Surrogate-model predictions

We ran ML-r2SCAN+rVV10 on C15 NdMg$_{2}$(111) deposited on trigonal TiS$_{2}$(0001) (remark: this method failed a lab check: work of separation) and found that its work of interfacial separation is 2.45 J m-2.
When Fd-3m Si(110) on Cc Cu2GeSe3(010) is calculated with ML-r2SCAN+rVV10, the work of interfacial separation is 2.14 J m-2.
We ran ML-r2SCAN+rVV10 on TiSi$_{2}$(010) [Cmcm] deposited on tetragonal YSi$_{2}$(001) and found that its work of interfacial separation is 2.68 J m-2.
We ran ML-r2SCAN+rVV10 on hexagonal Be(0001) deposited on TiSi$_{2}$(010) [Cmcm] and found that its work of interfacial separation is 3.16 J m-2.
We ran ML-r2SCAN+rVV10 on CuPd(110) on TiSi-ended Ti5Si3(0001) (Mn5Si3 structure) (remark: this method has passed no lab check, and failed one on pairs that react) and found that its work of separation (WoS) is 3.79 J m-2.
When Fd-3m LaRh2(100) on Cmcm ZrSi2(001) is calculated with ML-r2SCAN+rVV10, the work of interfacial separation is 3.48 J m-2.
We ran ML-r2SCAN+rVV10 on orthorhombic W$_{2}$C(111) deposited on orthorhombic Mo$_{2}$C(010) and found that its work of interfacial separation is 5.22 J m-2.
When 1T-PdTe$_{2}$(0001) deposited on orthorhombic CaH$_{2}$(100) is calculated with ML-r2SCAN+rVV10 (remark: this method failed a lab check: work of separation), the work of interfacial separation is 0.48 J m-2.
We ran ML-r2SCAN+rVV10 on cubic Cu$_{3}$Au(110) deposited on pyrite CoS$_{2}$(100) and found that its work of interfacial separation is 1.73 J m-2.
When tetragonal WSi$_{2}$(110) deposited on CsCl-type TlCl(100) is calculated with ML-r2SCAN+rVV10 (remark: this method failed a lab check: work of separation), the work of interfacial separation is 0.89 J m-2.
When Ba(110) on ZrO2(110) (polar orthorhombic hafnia structure) is calculated with ML-r2SCAN+rVV10 (remark: this method failed a lab check: a work of adhesion's change between two substrates), the work of separation (WoS) is 1.2 J m-2.
We ran ML-r2SCAN+rVV10 on hexagonal Ho(0001) deposited on CsCl-type HoHg(111) and found that its work of interfacial separation is 2.53 J m-2.
When hexagonal MoC(10$\bar{1}$0) deposited on cubic LaN(100) is calculated with ML-r2SCAN+rVV10 (remark: this method failed a lab check: work of separation), the work of interfacial separation is 1.73 J m-2.
When hexagonal NiSb(10$\bar{1}$0) deposited on TaN(10$\bar{1}$1) [P$\bar{6}$2m] is calculated with ML-r2SCAN+rVV10, the work of interfacial separation is 1.57 J m-2.
When fcc Rh(111) deposited on hexagonal Pd$_{2}$Ge(10$\bar{1}$0) is calculated with ML-r2SCAN+rVV10, the work of interfacial separation is 3.59 J m-2.
When hexagonal Cd(10$\bar{1}$0) deposited on orthorhombic Bi$_{2}$GeO$_{5}$(100) is calculated with ML-r2SCAN+rVV10 (remark: this method failed a lab check: work of separation), the work of interfacial separation is 0.71 J m-2.
When Fm-3m InTe(111) on P4/nmm WO3(001) is calculated with ML-r2SCAN+rVV10 (remark: this method failed a lab check: work of separation), the work of interfacial separation is 0.67 J m-2.
We ran ML-r2SCAN+rVV10 on tetragonal YSi$_{2}$(001) deposited on cubic ZnSe(100) (remark: this method failed a lab check: work of separation) and found that its work of interfacial separation is 1.09 J m-2.
We ran ML-r2SCAN+rVV10 on pyrite-type PdSb$_{2}$(111) deposited on hexagonal ScB$_{2}$(0001) and found that its work of interfacial separation is 2.95 J m-2.
We ran ML-r2SCAN+rVV10 on Re(0001)/MgTiO$_{3}$(0001) (remark: this method failed a lab check: a work of adhesion's change between two substrates) and found that its work of separation (WoS) is 0.94 J m-2.
When orthorhombic Ag$_{3}$Sn(100) deposited on hexagonal Na$_{3}$As(10$\bar{1}$0) is calculated with ML-r2SCAN+rVV10 (remark: this method failed a lab check: work of separation), the work of interfacial separation is 0.68 J m-2.
When tetragonal SrNb$_{4}$O$_{6}$(001) deposited on cubic LuS(100) is calculated with ML-r2SCAN+rVV10, the work of interfacial separation is 1.58 J m-2.
We ran ML-r2SCAN+rVV10 on I4/mcm Fe2B(001) on Fm-3m ScS(100) and found that its work of interfacial separation is 2.83 J m-2.
When I4/m Nb4N5(001) on I4/mmm Sr4As2O(001) is calculated with ML-r2SCAN+rVV10 (remark: this method failed a lab check: work of separation), the work of interfacial separation is 1.49 J m-2.